Estimated by a model fitted to DFT

formula; space group; case; theory; remark; result
4H-SiC; P63mc; Ag on Si's site next to Cl on C's site; ML-estimated HSE06; -; binding energy (Fermi level at the valence band maximum, positive if bound) 1.57 eV
monoclinic HfO2; -; Cu_i–C_Hf; ML-estimated HSE06; shallow levels aren't counted; (2+/3+) CTL above the VBM 0.62 eV